Learned estimates of DFT results for real and hypothetical materials (not first-principles results)

BaZnF4 (barium zinc fluoride) (I41/a), barium-site vacancy by ML-r2SCAN with HSE06 band edges (remark: further charges may be stable) -> (+/0) level relative to the valence band maximum 0.99 eV
GdTaO4 (gadolinium orthotantalate) (C2/c), tantalum self-interstitial by ML-DD-RSH-CAM (remark: further charges may be stable) -> (+/0) level relative to the valence band maximum 5.20 eV
ordered Mg0.75Zn0.25O (Cm), substitutional fluorine on the oxygen site by ML-DFT-HSE06 (remark: further charges may be stable) -> (+/0) level relative to the valence band maximum 4.21 eV
Mg2 P2 Se6 (R-3), substitutional bromine on the selenium site by ML-DFT-HSE06 (remark: further charges may be stable) -> (+/0) level relative to the valence band maximum 1.37 eV